Estimates from a network trained on simulations for real and hypothetical materials (not first-principles results):

- La5Y6Sn19Ir10Ru3 in P-6m2: ML-DFT-r2SCAN SOC-corrected formation energy -0.7 eV atom⁻¹
- Ho2Sc11Ni3Os8Pt15 in Cccm: ML-DFT-r2SCAN reflectance at 450 nm 52 %